Estimates for ideal, clean interfaces

With estimated r2SCAN+rVV10, we obtain for Cd(0001)/LaScO3(001) (remark: this method failed a lab check: a work of adhesion's change between two substrates) a W_sep of 0.61 J m⁻².

With estimated r2SCAN+rVV10, we obtain for CdF2(111) covered by CuS(0001) (remark: this method failed a lab check: work of separation) a W_sep of 0.78 J m⁻².

With estimated r2SCAN+rVV10, we obtain for Cu2CdGeTe4(110) covered by SiC(110) (F-43m) a W_sep of 1.2 J m⁻².

With estimated r2SCAN+rVV10, we obtain for ε-GaSe(0001) covered by Zr2InN(0001) (remark: this method failed a lab check: work of separation) a W_sep of 1.59 J m⁻².

Calculations on Hf2N2S(01-11) covered by PtTe(0001) with estimated r2SCAN+rVV10 (remark: this method failed a lab check: work of separation) yield a W_sep of 0.44 J m⁻².

With estimated r2SCAN+rVV10, we obtain for Pm-3m HoRh(110) on P63/mmc MoSe2(0001) (remark: this method failed a lab check: work of separation) a W_sep of 1.22 J m⁻².

Calculations on cubic La2O3(110) covered by TlBr(110) with estimated r2SCAN+rVV10 yield a W_sep of 0.8 J m⁻².

Calculations on Ge2As2Te5(0001) covered by Mg3Sb2(0001) with estimated r2SCAN+rVV10 yield a W_sep of 0.42 J m⁻².

With estimated r2SCAN+rVV10, we obtain for In(101) covered by PtAl(111) a W_sep of 2.43 J m⁻².

Calculations on Ru2B3(10-12) covered by CoAl(100) with estimated r2SCAN+rVV10 yield a W_sep of 5.53 J m⁻².

Calculations on SrSb2O6(10-11) covered by Ta6S(001) with estimated r2SCAN+rVV10 (remark: this method failed a lab check: work of separation) yield a W_sep of 4.2 J m⁻².

Calculations on In6WO12(11-20) covered by PbBr2(001) with estimated r2SCAN+rVV10 yield a W_sep of 0.71 J m⁻².

Calculations on TbNiSb(100) covered by TiAl(001) with estimated r2SCAN+rVV10 (remark: this method failed a lab check: work of separation) yield a W_sep of 3.3 J m⁻².

With estimated r2SCAN+rVV10, we obtain for Fm-3m Cu(110) on P21/m ZrSe3(001) (remark: this method failed a lab check: work of separation) a W_sep of 1.33 J m⁻².

With estimated r2SCAN+rVV10, we obtain for Pt2Si(112) covered by Ti5Se4(100) a W_sep of 1.33 J m⁻².

Calculations on P4/mbm V3B2(201) on Pm-3m CsAu(110) with estimated r2SCAN+rVV10 (remark: this method failed a lab check: work of separation) yield a W_sep of 1.36 J m⁻².

Calculations on RbSmO2(10-14) covered by TiO2(101) (I41/amd) with estimated r2SCAN+rVV10 yield a W_sep of 1.11 J m⁻².

With estimated r2SCAN+rVV10, we obtain for CuBSe2(110) covered by VB2(10-12) (remark: this method failed a lab check: work of separation) a W_sep of 2.01 J m⁻².

Calculations on Sc2Te3(001) covered by Ca3BiN(110) with estimated r2SCAN+rVV10 yield a W_sep of 0.84 J m⁻².

Calculations on HfW2(111) covered by Ag3Sn(100) with estimated r2SCAN+rVV10 yield a W_sep of 3.7 J m⁻².

Calculations on body-centered cubic W(110) covered by Ga(111) with estimated r2SCAN+rVV10 yield a W_sep of 3.57 J m⁻².

With estimated r2SCAN+rVV10, we obtain for I4/m Ta4N5(100) on Pnma PdSi(111) a W_sep of 2.28 J m⁻².

With estimated r2SCAN+rVV10, we obtain for SrF2(111) covered by SrPd5(0001) (remark: this method failed a lab check: work of separation) a W_sep of 0.55 J m⁻².

Calculations on Pd2Ge(11-21) covered by Y2BiO2(101) with estimated r2SCAN+rVV10 yield a W_sep of 1.41 J m⁻².

Calculations on SrWO4(001) covered by TbMg(100) with estimated r2SCAN+rVV10 (remark: this method failed a lab check: work of separation) yield a W_sep of 2.49 J m⁻².

Calculations on Fd-3m TiW(110) [bcc (110)] on Cc Ga2Se3(010) with estimated r2SCAN+rVV10 (remark: this method failed a lab check: work of separation) yield a W_sep of 2.4 J m⁻².

Calculations on Cmcm Hf3AlN(001) on P42/mnm V8N(110) with estimated r2SCAN+rVV10 yield a W_sep of 4.1 J m⁻².

With estimated r2SCAN+rVV10, we obtain for Sc(0001)/Ta-ended tungsten carbide-type TaN(10−11) (remark: this method has passed no lab check, and failed one on pairs that react) a W_sep of 3.71 J m⁻².

With estimated r2SCAN+rVV10, we obtain for CuPd(110) on TiSi2(010) (C49 structure) (remark: this method has passed no lab check, and failed one on pairs that react) a W_sep of 3.7 J m⁻².

With estimated r2SCAN+rVV10, we obtain for VB(001) covered by LaPd3(100) a W_sep of 4.03 J m⁻².

With estimated r2SCAN+rVV10, we obtain for V2B3(010) covered by V3S(100) a W_sep of 4.62 J m⁻².

Calculations on Al(001)/SrO-ended SrTiO3(001) with estimated r2SCAN+rVV10 (remark: this method failed a lab check: a work of adhesion's change between two substrates) yield a W_sep of 0.91 J m⁻².